Estimates from a network trained on simulations for known or invented materials.

With ML-r2SCAN+rVV10, we obtain for C2F8Br3ScNO [P-1] a ⟨ω_ph⟩ of 394 cm⁻¹.
With ML-r2SCAN, we obtain for ordered CuSiAs0.5Sb1.5 [C2] a ⟨ω_ph⟩ of 179 cm⁻¹.
With ML-r2SCAN+rVV10, we obtain for ordered Zn0.75Cd0.25Te [I-42m] a ⟨ω_ph⟩ of 121 cm⁻¹.
Calculations on CaZn3S4 [P-421m] with ML-r2SCAN yield a ⟨ω_ph⟩ of 199 cm⁻¹.
With ML-r2SCAN, we obtain for Tl6TeO6 [R-3] a ⟨ω_ph⟩ of 204 cm⁻¹.
Calculations on SrGa2 [P6/mmm] with ML-r2SCAN yield a ⟨ω_ph⟩ of 125 cm⁻¹.
With ML-r2SCAN, we obtain for NiNb3F18 [R-3] a ⟨ω_ph⟩ of 297 cm⁻¹.
With ML-r2SCAN+U, we obtain for CrCo2(PO4)2 [P-1] a ⟨ω_ph⟩ of 467 cm⁻¹.
Calculations on RbDy2CuS4 [Cmcm] with ML-r2SCAN yield a ⟨ω_ph⟩ of 170 cm⁻¹.
Calculations on PtSnSe [Pca21] with ML-r2SCAN yield a ⟨ω_ph⟩ of 150 cm⁻¹.
Calculations on Cu3ZrO4 [C2/c] with ML-r2SCAN yield a ⟨ω_ph⟩ of 302 cm⁻¹.
Calculations on Sr2MgZrAgS5 [P4mm] with ML-r2SCAN yield a ⟨ω_ph⟩ of 173 cm⁻¹.